Surrogate-model predictions

monoclinic HfO2 in P21/c, vacancy on the O sublattice immediately neighbouring substitutional Ag on the Hf site / surrogate HSE06 (remark: shallow levels aren't counted) / +1/0 level, VBM-referenced: 1.24 eV
4H-SiC, F on C's site next to Se on C's site / surrogate HSE06 (remark: shallow levels aren't counted) / transition level above valence band (+2/+1): 1.99 eV